crystal & symmetry & functional & predicted bandgap [eV] \\
\hline
LiNa4Rb3Sb2Br14 & P1 & ML-HSE06 & 3.6 \\
BiFe2LaCsS6 & P-1 & an ML model of an optimally tuned hybrid with spin-orbit coupling & 2.0 \\
GdKS2 & R-3m & an ML model of an optimally tuned hybrid & 4.0 \\
Ga3SiAsTeSe2 & P3m1 & ML-HSE06 & 1.1 \\
In16ZnCa7Br32 & C2/m & ML-HSEsol & 2.8 \\
K5TlBr6 & C2/m & ML-HSE06 & 5.1 \\
MgLa2SN & P-3m1 & ML-HSE06 & 0.0 \\
ZnCuPS4 & I-4 & ML-GW (G0W0 from r²SCAN) & 3.1 \\
Bi4CrV3Li4O20 & Immm & ML-HSE06 & 1.0 \\
Ga11O15N & P1 & ML-GW (G0W0 from r²SCAN) & 4.2 \\
Sn8Be7CaSb16 & I-4 & ML-HSEsol & 0.6 \\
ZnCd2Mg2S5 & I-4m2 & ML-HSE06 & 3.1 \\